In place of calculations or measurements, all entries below give a machine-learned model's estimate of what the named method would yield. Some random noise has been added.

In the ML-predicted HSE06 description of As on the S sublattice with Se at a site normally held by S as its nearest neighbour in bulk 2H-MoS2, the neutral complex binding energy is 0.3 eV.
What does ML-predicted r2SCAN give for the dopant segregation energy (best interface site relative to the semiconductor interior, negative if the interface is preferred) of Zn occupying one Ge site at the interface between Ca5Si3 (relaxed from COD 1525743) and Ge(111) (remark: an idealized interface)? -0.3 eV.
Entry for the first-neighbour pair formed by Ru occupying one Al site and interstitial Ag in AlAs: ML-predicted HSE06 complex binding energy (sum of the two neutral formation energies minus that of the neutral pair) = 1.4 eV.
The ML-predicted HSE06 number for the pair stabilization energy (energy saved by combining two neutral defects into a neutral complex) of zinc-blende InP containing O substituting for P and one Se atom in place of a host P atom as nearest neighbours is about 0.4 eV.
Applied to Cu(111) deposited over 1.0e15 atoms/cm² of Al on TiO2(110) (rutile structure) (remark: this method failed a lab check: a work of adhesion's change between two substrates), ML-predicted r2SCAN+rVV10 gives the relaxed work of separation (impurity left on the energetically preferred surface) as 2.1 J/m2.
System: As occupying one S site in the first coordination shell of the N_S substitutional defect in MoS2 (P63/mmc); functional: ML-predicted HSE06; binding energy (energy released when two neutral defects form a neutral pair): 0.2 eV.
The ML-predicted r2SCAN result for the minimum segregation energy (interface minus semiconductor interior, at the most favourable site) of the amorphous Hf0.7Ga0.3O1.85/SiGe3(001) heterointerface hosting Cl at an interstitial site (remark: an idealized interface; a learned potential made the glass) is about -2.98 eV.
